Estimated by a model fitted to DFT

| compound | functional | remark | W$_{sep}$ [J/m^2] |
|---|---|---|---|
| Ti$_{2}$N(110) deposited on VTc(100) | surrogate r2SCAN+rVV10 | - | 5.93 |
| Sb(0001) deposited on TiSb$_{2}$(110) | surrogate r2SCAN+rVV10 | - | 0.83 |
| PbSe(110) deposited on ZnSnSb$_{2}$(100) | surrogate r2SCAN+rVV10 | - | 0.46 |
| MoSi$_{2}$(110) deposited on Zr$_{5}$Te$_{4}$(100) | surrogate r2SCAN+rVV10 | - | 1.14 |
| CsPbF$_{3}$(100) deposited on SrO$_{2}$(001) | surrogate r2SCAN+rVV10 | - | 0.55 |
| ZnCl$_{2}$(010) deposited on Cu$_{2}$CdGeTe$_{4}$(001) | surrogate r2SCAN+rVV10 | - | 0.56 |
| BaZrO$_{3}$(100) deposited on TmOI(001) | surrogate r2SCAN+rVV10 | - | 0.37 |
| TmAu(100) deposited on HfGe$_{2}$(010) | surrogate r2SCAN+rVV10 | - | 3.11 |
| Ac(111) deposited on NaBr(110) | surrogate r2SCAN+rVV10 | this method failed a lab check: work of separation | 0.49 |
| KF(100) deposited on Al$_{2}$TiO$_{5}$(010) | surrogate r2SCAN+rVV10 | - | 0.9 |
| Pd$_{3}$Te$_{2}$(110) deposited on TiRe(111) | surrogate r2SCAN+rVV10 | - | 3.99 |
| HfH$_{2}$(101) deposited on Cu(100) | surrogate r2SCAN+rVV10 | - | 2.55 |
| LaSe(100) deposited on TmOI(001) | surrogate r2SCAN+rVV10 | this method failed a lab check: work of separation | 0.67 |
| P63/mmc CrSb(0001) on Cmcm NbB(111) | surrogate r2SCAN+rVV10 | - | 3.12 |
| B(10-11) deposited on cubic CuI(111)B | surrogate r2SCAN+rVV10 | - | 1.43 |
| BeS(110) deposited on KMgH$_{3}$(110) | surrogate r2SCAN+rVV10 | - | 1.07 |
| I4/m Zr5Te4(100) on Pm-3m Pd3Sn(110) | surrogate r2SCAN+rVV10 | - | 1.72 |
| Cu(100) deposited on NiAl(110) | surrogate r2SCAN+rVV10 | - | 3.25 |
| ScGe(010) deposited on CdTe(110) | surrogate r2SCAN+rVV10 | this method failed a lab check: work of separation | 0.82 |
| PtAl(110) deposited on rhombohedral Al$_{2}$O$_{3}$(01-12) | surrogate r2SCAN+rVV10 | this method failed a lab check: work of separation | 1.85 |
| Ni$_{3}$S$_{2}$(10-11) deposited on AgGaS$_{2}$(101) | surrogate r2SCAN+rVV10 | this method failed a lab check: work of separation | 0.68 |
| ScNi$_{2}$(100) deposited on Hf(0001) | surrogate r2SCAN+rVV10 | - | 4.03 |
| P63/mcm Hf5Al3N(10-11) on Im-3m Fe(110) | surrogate r2SCAN+rVV10 | - | 3.54 |
| Fm-3m TbAs(100) on P-3m1 La2O3(0001) | surrogate r2SCAN+rVV10 | this method failed a lab check: work of separation | 0.77 |
| SrNb$_{4}$O$_{6}$(001) deposited on hexagonal C(0001) | surrogate r2SCAN+rVV10 | - | 0.91 |
| Nb$_{2}$AlC(0001) deposited on GaAs(111)B | surrogate r2SCAN+rVV10 | this method failed a lab check: work of separation | 3.64 |
| HfH$_{2}$(112) deposited on Ba$_{2}$OTe(001) | surrogate r2SCAN+rVV10 | this method failed a lab check: work of separation | 0.89 |
| ScPd$_{3}$(110) deposited on Cu(111) | surrogate r2SCAN+rVV10 | - | 3.23 |
| ZnTiO$_{3}$(0001)/Rh(111) interface | surrogate r2SCAN+rVV10 | this method failed a lab check: a work of adhesion's change between two substrates | 1.39 |
| WN(0001) deposited on Al$_{2}$Ge$_{2}$O$_{7}$(110) | surrogate r2SCAN+rVV10 | this method failed a lab check: work of separation | 2.06 |
| AgScSe$_{2}$(10-10) deposited on Nd$_{2}$O$_{2}$Se(0001) | surrogate r2SCAN+rVV10 | - | 1.25 |
| YPtSb(110) deposited on SrZrN$_{2}$(10-14) | surrogate r2SCAN+rVV10 | - | 1.09 |